Machine-learning estimates, not calculations

1. monoclinic ZrO2 (P21/c), B on Zr's site next to a vacancy of Zr: estimated HSE06 binding energy (positive if they attract) (between neutral defects) 1.16 eV
2. c-Si, (Co_i + Cr_i) complex: ML-predicted HSE06 binding energy (positive if they attract) (Co_i(0) + Cr_i(0) → Co_i–Cr_i(0)) 0.58 eV
3. monoclinic HfZrO4 (Pc), (N_O + V_Zr) complex, an ordered alloy: ML-estimated HSE06 binding energy (positive if they attract) (N_O(+3) + v_Zr(0) → N_O–v_Zr(+3)) 5.52 eV
4. 2H-MoS2 (P6_3/mmc), (Hf_Mo + In_Mo) complex: ML-HSE06 binding energy (positive if they attract) (Hf_Mo(0) + In_Mo(-1) → Hf_Mo–In_Mo(-1)) 0.16 eV
5. alpha-GaN, (Ti_Ga + Cu_i) complex: ML-predicted HSE06 binding energy (positive if they attract) (between neutral defects) 0.9 eV
6. monoclinic HfO2 (P21/c), C on Hf's site next to Si on Hf's site: ML-HSE06 binding energy (positive if they attract) (between neutral defects) 1.17 eV
7. rutile GeO2, (Al_Ge + S_O) complex: estimated HSE06 binding energy (positive if they attract) (Fermi level at mid-gap) -0.03 eV
8. wurtzite AlN, (Hf_Al + Mn_Al) complex: ML-HSE06 binding energy (positive if they attract) (Hf_Al(+1) + Mn_Al(+2) → Hf_Al–Mn_Al(+3)) -1.06 eV